monoclinic Zn4B6O13 (11-2) surface [C2, No. 5], from the bulk band edges / ML-HSE06 / valence band maximum below the vacuum level 8.42 eV
monoclinic Ba2MoO5 (barium molybdenum oxide) [C2/c, No. 15], (001)-oriented surface, from the bulk band edges / ML-r²SCAN / valence band maximum below the vacuum level 4.21 eV